{"compound": "Ag3Ti on top of a-Al2O3, interfacial oxygen 7 nm⁻²", "method": "ML-r²SCAN", "remark": "a learned potential made the glass; this method failed a lab check", "effective work function (EWF) [eV]": 5.0}
{"compound": "tin calcium indium oxide (SnCaIn2O6)", "space_group": "I4mm", "system": "(101) facet, from the bulk band edges", "method": "ML-r²SCAN", "VBM depth below vacuum [eV]": 6.0}